| crystal | space group | theory | modulus of hydrostatic compression [GPa] |
|---|---|---|---|
| Ag5Si2P | I4/mcm | ML-r2SCAN | 90 |
| NdBi₂In | Fm3̄m | ML-r2SCAN | 55 |
| V₅Nb₂Rh | I4/mmm | ML-r2SCAN | 210 |
| Zn₃GaCu₁₂ | P4/mmm | ML-r2SCAN | 148 |
| ordered Ba₀.₂₅Ca₀.₇₅S | P2₁/c | ML-r2SCAN+rVV10 | 55 |
| Ti2CoAgC | P4/mmm | ML-r2SCAN | 170 |
| KNaGeF6 | Pnma | ML-r2SCAN | 29 |
| ordered MgZr₁.₅Ti₀.₅N | P3m1 | ML-r2SCAN | 108 |
| Mn₄₅In₁₄C₇N | P4̄m2 | ML-r2SCAN | 87 |
| Ba₂LaY₆Ga₁₈ | R3̄c | ML-r2SCAN | 69 |
| Ta2MnPd | I4/mmm | ML-r2SCAN | 196 |
| Ca₂LaTiSn₂O₇ | P4/mmm | ML-r2SCAN+U | 85 |
| Sc₂PtBr₂F₆ | P2₁2₁2₁ | ML-r2SCAN | 29 |
| Sr₃GeO₅ | P2/c | ML-r2SCAN | 75 |
| V₃W₂Mo₃ | Cmcm | ML-r2SCAN | 257 |
| SrHfAs₂ | R3̄m | ML-r2SCAN | 74 |
| Cu₂Sn | I4/mcm | ML-r2SCAN | 108 |
| MgInHoS₄ | Imma | ML-r2SCAN | 71 |
| tungsten mononitride | R3̄m | ML-r2SCAN | 329 |
| PrPtF₇ | P2₁/c | ML-r2SCAN | 45 |
| DyBi₄Zn₈ | I4/mmm | ML-r2SCAN | 59 |
| Mo₃V₃N | Fd3̄m | ML-r2SCAN | 270 |
| ordered TiVAs₀.₅P₀.₅ | R3m | ML-r2SCAN | 174 |
| La₃In₂Si₄ | C2/m | ML-r2SCAN | 68 |
| MgTa6Ti3Ge2 | Pm-3n | ML-r2SCAN | 161 |
| Mg₂MnTaO₄ | P2/m | ML-r2SCAN | 167 |
| PrY₃As₄ | Cmmm | ML-r2SCAN+rVV10 | 81 |
| Y6Ta9P2CS4 | C2/m | ML-r2SCAN | 134 |
| Ag₂Zn₃F₈ | C2/m | ML-r2SCAN+U | 52 |
| AgNbOBr₄ | C2 | ML-r2SCAN+rVV10 | 20 |
| Ca5Zn7Ga2Ni6 | P63/mmc | ML-r2SCAN | 75 |
| Sc₃As₂S | Immm | ML-r2SCAN | 95 |